Estimates, from a fitted model

For each compound: ML-estimated fundamental band gap [eV]; ML-estimated thermal conductivity k [W/(m K)]
GeSe0.34S0.66 | 1.4 1.4
Cs2Sn(AsSe3)2 | 1.5 0.55
Pb0.38Co0.02Ca0.3Ba0.3MoO4 | 3.1 1.7
Y2Se3 | 2.2 2.6
PrScSe3 (praseodymium scandium selenide) | 1.3 1.2
La0.9B0.1TaTiO6 (Pnma) | 3.6 2.1
AlSbSe4 | 1.6 1.4
BiO1.9Te0.1 | 2.8 1.3
nitrogen trifluoride | 9.7 2.0
Sb2O0.06S2.94 (Pnma) | 1.7 1.1
MnLu2Ge2S6O | 2.4 1.6
Ba1.8Sr0.2PbO4 (barium strontium lead oxide) | 1.6 1.3
Mg0.58Ni0.42O (magnesium nickel oxide) | 3.9 14
Cs3Nd2Mg3Br15 (cesium neodymium magnesium bromide) | 4.9 0.45
Ba2Te0.15SiSe2S1.85 | 2.9 0.76
Li2PbPS4 | 2.6 1.2
K1.94Na0.06Te (potassium sodium telluride) | 2.4 1.9
BaIn2Ge4Ir4 | 0.23 2.8
Mg2N3Sb | 2.8 17
B4Sb3H3Se3O9 | 2.7 1.9
Li0.8Na0.2ZnN | 1.9 6.3
Sc0.04Se5Te7Y7.96 | 1.2 1.5
In0.58Ga0.42CuTe2 (indium gallium copper telluride) | 1.1 3.6
Na3TaSe4 (sodium tantalum selenide) | 2.5 0.8